A (201) slab of CaH4As2O8 (P-1) was studied in ML-r2SCAN meta-GGA, where its ionisation energy equals 7.57 eV.

Within ML-r²SCAN+rVV10, a (10-11) slab of SrLa2Th3ReH4O6 (P3m1) is found to have an ionisation energy of 2.92 eV.

Within ML-r2SCAN meta-GGA, a (311) slab of Sr3V2O8 (F-43m) is found to have an ionisation energy of 6.04 eV.

A (110) slab of Ba4GeAs4 (P-43n) was studied in ML-r²SCAN+rVV10, where its ionisation energy equals 2.87 eV.

A (11-1) slab of Ag2Te3O8 (P21/c) was studied in ML-r²SCAN+rVV10, where its ionisation energy equals 5.62 eV.

Within ML-r²SCAN+rVV10, the (110) surface of In2Si2O7 (C2/m) is found to have an ionisation energy of 7.66 eV.

Within ML-r2SCAN meta-GGA, a (110) slab of RbLuSe2 (I4/mcm) is found to have an ionisation energy of 3.91 eV.

Within ML-r²SCAN+D4, the (101) surface of SnF2 (P212121) is found to have an ionisation energy of 5.99 eV.

Within ML-r²SCAN+rVV10, a (110) slab of CaSnSb2 (I-42d) is found to have an ionisation energy of 4.52 eV.

Within ML-r²SCAN+rVV10, a (011) slab of SrF2 (Pnma) is found to have an ionisation energy of 8.06 eV.

A (110) slab of CuBe2YTe4 (I-42m) was studied in ML-r2SCAN meta-GGA, where its ionisation energy equals 5.08 eV.

Within ML-r²SCAN+rVV10, a (11-20) slab of DyAl2AsTe3 (P3m1) (remark: 4f levels left out) is found to have an ionisation energy of 5.15 eV.